Surrogate-model predictions

| Formula | Symmetry | Case | Functional | Remark | Result |
|---|---|---|---|---|---|
| zinc-blende SiGe | - | complex of Bi replacing a Si atom and interstitial Na, an ordered alloy | ML-HSE06 | - | fixed-charge binding energy for Bi_Si(+1) + Na_i(+1) → Bi_Si–Na_i(+2) -0.2 eV |
| HfO2 | - | interstitial S atom, q = 0, monoclinic | ML-predicted r2SCAN | - | hopping barrier for long-range diffusion 1.78 eV |
| rutile GeO2 | - | Zr in place of one Ge atom beside a Sn_Ge substitution | estimated HSE06 | - | binding energy (positive if they attract) (Sn_Ge(0) + Zr_Ge(0) → Sn_Ge–Zr_Ge(0)) -0.01 eV |
| α-SnO | P4/nmm | complex of a C_Sn substitution and interstitial C | ML-predicted HSE06 | - | complex binding energy for total charge +2 2.26 eV |
| wurtzite GaN | P63mc | Sr_Ga-O_i pair | ML-predicted HSE06 | shallow levels aren't counted | (0/-1) level measured from the valence band maximum 1.15 eV |
| rutile SnO2 | - | Nb substituting for Sn beside C in place of one O atom | estimated HSE06 | - | energy lowering upon pairing, C_O(+4) + Nb_Sn(+1) → C_O–Nb_Sn(+5) -0.91 eV |
| 4H-SiC | P63mc | complex of Ag at a site normally held by Si and the W_C substitutional defect at nearest-neighbour separation | ML-predicted HSE06 | - | binding energy for Ag_Si(-1) + W_C(+2) → Ag_Si–W_C(+1) 2.31 eV |
| monoclinic ZrO2 | - | one Nb atom in place of a host Zr atom immediately neighbouring Mg on the Zr sublattice | surrogate HSE06 | shallow levels aren't counted | -1/-2 thermodynamic level (from VBM) 4.24 eV |